Machine-learning estimates, not calculations

With estimated HSE06, we obtain for In_i diffusion in SiC (silicon carbide) (space group No. 216) (3C, 3+ charge state) a migration barrier of 3.38 eV. Calculations on V_O-mediated I_O diffusion in Sc2O3 (scandium(III) oxide) (space group No. 206) (bixbyite, 1- charge state) with ML-estimated r2SCAN yield a migration barrier of 3.5 eV. With ML-predicted r2SCAN, we obtain for Te_i diffusion in GaAs (gallium(III) arsenide) (space group No. 216) (zinc-blende, 2+ charge state) a migration barrier of 1.23 eV. With ML-predicted r2SCAN, we obtain for V_As-mediated Se_As diffusion in AlAs (aluminum arsenide) (space group No. 216) (zinc-blende, 2+ charge state) a migration barrier of 2.57 eV. Calculations on V_N-mediated Se_N diffusion in ZrN (zirconium mononitride) (space group No. 225) (rock-salt) with ML-estimated r2SCAN yield a migration barrier of 4.17 eV. With surrogate r2SCAN, we obtain for Ag_i diffusion in ZrSiO4 (zirconium orthosilicate) (space group No. 141) (zircon-type, 2+ charge state) a migration barrier of 0.27 eV. Calculations on Ge_i diffusion in GaP (gallium(III) phosphide) (space group No. 216) (zinc-blende, 2+ charge state) with ML-estimated r2SCAN yield a migration barrier of 1.27 eV. With surrogate r2SCAN, we obtain for Al_i diffusion in HfO2 (hafnium dioxide) (space group No. 14) (monoclinic, 1- charge state) a migration barrier of 2.24 eV. Calculations on In_i diffusion in Y3Al5O12 (yttrium aluminum garnet) (space group No. 230) (garnet, 1+ charge state) with estimated HSE06 yield a migration barrier of 0.78 eV. With ML-r2SCAN, we obtain for V_Nb-mediated Zn_Nb diffusion in Nb (niobium metal) (space group No. 229) (bcc) a migration barrier of 0.96 eV. Calculations on Nb_i diffusion in LaAlO3 (lanthanum aluminum oxide) (space group No. 167) (rhombohedral, 2+ charge state) with ML-predicted HSE06 yield a migration barrier of 1.96 eV. Calculations on Au migration by the interstitial mechanism in LiTaO3 (space group R3c) (rhombohedral, charge -1) with ML-predicted r2SCAN yield a migration barrier of 1.24 eV. With estimated r2SCAN, we obtain for N_i diffusion in Ga2O3 (gallia) (space group No. 12) (β-phase, 5+ charge state) a migration barrier of 1.65 eV. With estimated r2SCAN, we obtain for Ge_i diffusion in CaF2 (calcium fluoride) (space group No. 225) (fluorite-type, 2+ charge state) a migration barrier of 1.63 eV. Calculations on Hf_i diffusion in AlN (aluminum nitride) (space group No. 186) (wurtzite, 2+ charge state) with ML-r2SCAN yield a migration barrier of 1.97 eV. With ML-predicted HSE06, we obtain for Nb migration by the interstitial mechanism in SiO2 (space group P3221) (α-quartz, charge +3) a migration barrier of 0.78 eV. With estimated r2SCAN, we obtain for Sb_i diffusion in ZnTe (zinc telluride) (space group No. 216) (zinc-blende, 1- charge state) a migration barrier of 0.68 eV. Calculations on Fe_i diffusion in In2O3 (indium sesquioxide) (space group No. 206) (bixbyite, 4+ charge state) with ML-estimated HSE06 yield a migration barrier of 1.09 eV. Calculations on V_O-mediated N_O diffusion in ZnO (zinc(II) oxide) (space group No. 186) (wurtzite, 1- charge state) with estimated r2SCAN yield a migration barrier of 2.63 eV. With ML-HSE06, we obtain for Ti_i diffusion in InP (indium(III) phosphide) (space group No. 216) (zinc-blende, 1+ charge state) a migration barrier of 1.37 eV. With ML-r2SCAN, we obtain for Ge_i diffusion in BN (boron nitride) (space group No. 216) (zinc-blende, neutral charge state) a migration barrier of 1.75 eV. With surrogate HSE06, we obtain for Mo_i diffusion in ZnS (zinc(II) sulfide) (space group No. 216) (zinc-blende, 1+ charge state) a migration barrier of 1.07 eV. Calculations on Zn_i diffusion in Cu2O (dicopper oxide) (space group No. 224) (cuprite, 2+ charge state) with ML-r2SCAN yield a migration barrier of 0.4 eV. With ML-r2SCAN, we obtain for Bi migration by the interstitial mechanism in Si3N4 (space group P63/m) (β-phase, charge +3) a migration barrier of 0.41 eV. Calculations on V_Ni-mediated N_Ni diffusion in NiSi2 (nickel disilicide) (space group No. 225) (fluorite-type) with ML-predicted r2SCAN yield a migration barrier of 2.88 eV. Calculations on Y_i diffusion in ordered Si0.5Ge0.5 (space group No. 216) (ordered zinc-blende, 1+ charge state) with ML-predicted r2SCAN yield a migration barrier of 1.78 eV. With ML-predicted r2SCAN, we obtain for V_Ti-mediated Ni_Ti diffusion in TiC (titanium monocarbide) (space group No. 225) (rock-salt) a migration barrier of 4.6 eV. Calculations on Sn_i diffusion in WS2 (tungsten disulphide) (space group No. 194) (bulk 2H, 2+ charge state) with ML-estimated r2SCAN yield a migration barrier of 1.5 eV. With estimated r2SCAN, we obtain for As_i diffusion in YF3 (yttrium trifluoride) (space group No. 62) (orthorhombic, 1- charge state) a migration barrier of 0.57 eV. With estimated r2SCAN, we obtain for Ru_i diffusion in TiO2 (titania) (space group No. 136) (rutile, 3+ charge state) a migration barrier of 1.83 eV. Calculations on Ti_i diffusion in SnO (stannous oxide) (space group No. 129) (tetragonal, neutral charge state) with estimated r2SCAN yield a migration barrier of 0.83 eV. With surrogate r2SCAN, we obtain for Au_i diffusion in Si (silicon) (space group No. 227) (diamond-cubic, 1- charge state) a migration barrier of 0.5 eV.